Estimates, from a fitted model

Columns: ML-estimated fundamental band gap [electron volts]; ML-estimated Debye characteristic temperature [K]; ML-estimated modulus of elasticity [GPa]
Sr1.95Ba0.05MgB2O6, 7.18, 474, 129
CaNNa, 1.78, 469, 89
Mo0.82Co0.18S2, 0.97, 346, 105
Na0.05FeSb0.95O3, 2.02, 437, 148
BaLi2GeTe0.4S3.6, 2.97, 277, 52
Si0.1Ge0.9O2, 5.14, 415, 90
FNSi, 6.93, 644, 145
Sn0.04Cs0.96Tl0.9Cl3, 2.41, 130, 18.2